# ML estimates

[ML-r2SCAN+U] MoErY2O6 (P21/c) (remark: without LO-TO splitting): ω_max(Γ) = 669 cm-1
[ML-r2SCAN] SnTi3Y2Ca2O12 (P-1) (remark: without LO-TO splitting): ω_max(Γ) = 765 cm-1